Surrogate-model predictions

Q: What does surrogate HSE06 give for Cl on C's site next to Ga on Si's site in 3C-SiC (remark: shallow levels aren't counted)?
A: The ε(+1/0) − E_V is 2.07 eV.

Q: What does ML-estimated HSE06 give for the Re_Hf-Zr_Hf complex in polar orthorhombic HfO2 (remark: shallow levels aren't counted)?
A: The thermodynamic -3/-4 level above the valence band is 5.45 eV.

Q: What does ML-HSE06 give for a Li_i interstitial beside tin on the aluminum site in sapphire (Al2O3) (remark: shallow levels aren't counted)?
A: The transition level above valence band (+2/0) is 5.2 eV.

Task: estimate the surrogate HSE06 result for C on O's site next to interstitial O in monoclinic ZrO2 [P21/c] (remark: shallow levels aren't counted).
Answer: thermodynamic charge transition level (+2/0) from the valence band 3.42 eV